Machine-learning estimates for known or invented materials (not simulated directly)

With ML-r2SCAN+rVV10, we obtain for a cubic cobalt monosilicide (100)/P2AlC(10-10) [P63/mmc] junction (remark: this method failed a lab check) a separation work of 1.94 J m-2.
Calculations on an orthorhombic titanium digermanide (111)/Zn2Sn(110) [Fm-3m] junction with ML-r2SCAN+rVV10 (remark: this method failed a lab check) yield a separation work of 1.33 J m-2.
With ML-r2SCAN+rVV10, we obtain for P-1 Mg2V2O7(001) on Pbca HfO2(001) (remark: this method failed a lab check) a separation work of 1.62 J m-2.
Calculations on P4/mmm TiAlN2(001) [rock salt (100)] on I4/mmm In(001), fit 3 with ML-r2SCAN+rVV10 (remark: this method failed a lab check) yield a separation work of 1.30 J m-2.
With ML-r2SCAN+rVV10, we obtain for Immm V3B4(001) on I41/amd BaCu2O2(001) (remark: this method failed a lab check) a separation work of 2.75 J m-2.
With ML-r2SCAN+rVV10, we obtain for I41/amd Sn(100) on Pa-3 PdSb2(111), fit 2 (remark: this method failed a lab check) a separation work of 1.65 J m-2.
Calculations on P63/mmc Ti(10-11) on Pna21 MgGeN2(010) with ML-r2SCAN+rVV10 (remark: this method failed a lab check) yield a separation work of 4.06 J m-2.
With ML-r2SCAN+rVV10, we obtain for a hexagonal cadmium selenide (10-10)/hexagonal molybdenum diselenide (0001) junction (remark: this method failed a lab check) a separation work of 0.26 J m-2.
Calculations on a face-centered cubic gold(100)/hexagonal copper scandium oxide (11-20) junction with ML-r2SCAN+rVV10 (remark: this method failed a lab check) yield a separation work of 1.10 J m-2.
With ML-r2SCAN+rVV10, we obtain for P63/mmc Mg(10-10) on I4/mmm Y2TeO2(103) (remark: this method failed a lab check) a separation work of 0.89 J m-2.
With ML-r2SCAN+rVV10, we obtain for a cubic zinc gallate (100)/cubic CoGa(110) junction (remark: this method failed a lab check) a separation work of 1.94 J m-2.
With ML-r2SCAN+rVV10, we obtain for a bct indium(101)/cubic thorium(IV) phosphide (100) junction (remark: this method failed a lab check) a separation work of 1.28 J m-2.
Calculations on a cubic calcium(111)/pyrochlore lutetium stannate (110) junction with ML-r2SCAN+rVV10 (remark: this method failed a lab check) yield a separation work of 2.87 J m-2.
With ML-r2SCAN+rVV10, we obtain for a cubic lead sulfide (100)/CdH2(110) [P42/mnm] junction, fit 2 (remark: this method failed a lab check) a separation work of 0.54 J m-2.
With ML-r2SCAN+rVV10, we obtain for a tetragonal Mo5Ge3(100)/trigonal silica(10-10) junction (remark: this method failed a lab check) a separation work of 2.33 J m-2.
Calculations on a tetragonal copper aluminum disulfide (101)/tetragonal Sr4As2O(001) junction with ML-r2SCAN+rVV10 (remark: this method failed a lab check) yield a separation work of 0.90 J m-2.
With ML-r2SCAN+rVV10, we obtain for a hexagonal titanium(0001)/orthorhombic titanium monosilicide (001) junction, fit 2 (remark: this method failed a lab check) a separation work of 3.90 J m-2.
Calculations on an anosovite-type tantalum(V) nitride (110)/mullite-type Bi2Al4O9(100) junction, fit 2 with ML-r2SCAN+rVV10 (remark: this method failed a lab check) yield a separation work of 0.96 J m-2.
Calculations on F-43m AlP(110) on P3121 BaZnO2(01-12) with ML-r2SCAN+rVV10 (remark: this method failed a lab check) yield a separation work of 1.86 J m-2.
Calculations on a cubic YbHg(110)/tetragonal thulium oxyiodide (001) junction with ML-r2SCAN+rVV10 (remark: this method failed a lab check) yield a separation work of 0.35 J m-2.
With ML-r2SCAN+rVV10, we obtain for a cubic SnF3(111)/zinc-blende boron nitride (110) junction (remark: this method failed a lab check) a separation work of 0.67 J m-2.
With ML-r2SCAN+rVV10, we obtain for P42/mnm MgF2(100) on R3m Sb2TeSe2(0001) (remark: this method failed a lab check) a separation work of 0.18 J m-2.
With ML-r2SCAN+rVV10, we obtain for a cubic cobalt aluminide (110)/α-CaF2(110) junction (remark: this method failed a lab check) a separation work of 0.58 J m-2.
Calculations on an orthorhombic Nb2B3(010)/hexagonal silicon nitride (10-10) junction with ML-r2SCAN+rVV10 (remark: this method failed a lab check) yield a separation work of 3.37 J m-2.